Approximate values: calculated results with some random noise added.

According to approximate HSE06 + spin-orbit coupling, the CBO (Zn0.125Cd0.875S relative to GaAs0.0625P0.375Sb0.5625) for the GaAs0.0625P0.375Sb0.5625/Cd0.875Zn0.125S heterojunction, strained to InP (110) (remark: this method failed a lab check: barrier for electrons) equals about -0.42 eV.
For the CBO (Zn0.5Mg0.5S0.25Te0.75 relative to Al0.875Ga0.125As0.0625Sb0.9375) of the Al0.875Ga0.125As0.0625Sb0.9375/Zn0.5Mg0.5S0.25Te0.75 heterojunction, strained to GaSb (110) (remark: this method failed a lab check: barrier for electrons), approximate HSE06 + spin-orbit coupling yields about -0.25 eV.
The approximate dielectric-dependent hybrid + spin-orbit coupling result for the CBO (PbZrO3 relative to SrHf0.5Sn0.5O3) of the SrSn0.5Hf0.5O3/PbZrO3 heterojunction, strained to SrHf0.5Sn0.5O3 (001) (remark: this method failed a lab check: barrier for electrons) is -1.78 eV.
The approximate HSE06 + spin-orbit coupling prediction for the CBO (In0.5Ga0.5Sb relative to In0.5Al0.5Sb) of In0.5Al0.5Sb/In0.5Ga0.5Sb on In0.5Ga0.5Sb(001) is about -0.59 eV.
Approximate HSE06 + spin-orbit coupling puts the CBO (InSb relative to In0.6875Al0.3125Sb) for In0.6875Al0.3125Sb/InSb on InP0.0625Sb0.9375(001) at about -0.11 eV.
The approximate HSE06 + spin-orbit coupling result for the CBO (Si0.28125Ge0.71875 relative to Si0.4375Ge0.5625) of Si0.4375Ge0.5625/Si0.28125Ge0.71875 on Si0.4375Ge0.5625(001) is about 0.26 eV.
With exchange and correlation described by approximate HSE06 + spin-orbit coupling, the CBO (Hg0.375Zn0.625S0.5Se0.5 relative to Hg0.3125Zn0.6875S) for the Zn0.6875Hg0.3125S/Hg0.375Zn0.625S0.5Se0.5 heterojunction, strained to GaAs (001) is about -0.6 eV.
For the GaP0.3125As0.6875/AlAs heterojunction, strained to GaAs (001), the CBO (AlAs relative to GaAs0.6875P0.3125) at the approximate HSE06 + spin-orbit coupling level of theory is about -0.04 eV.
We report the approximate dielectric-dependent hybrid + spin-orbit coupling CBO (β-Al0.5Ga1.5O3 relative to β-Al0.75In0.25GaO3) for the β-In0.25Al0.75GaO3/β-Ga1.5Al0.5O3 heterojunction, strained to β-Al0.75Ga1.25O3 (001) as -0.18 eV.
